Compound & Symmetry & Theory & Result \\
\hline
hexagonal ScAl$_3$C$_3$ (0001) on tetragonal SnO$_2$ (100) & - & ML-r²SCAN+rVV10 & interface dipole -3.53 eV \\
CaHfPdGa$_2$ & Imm2 & ML-r2SCAN meta-GGA & interband ε2 (0.75 eV) 33.2 \\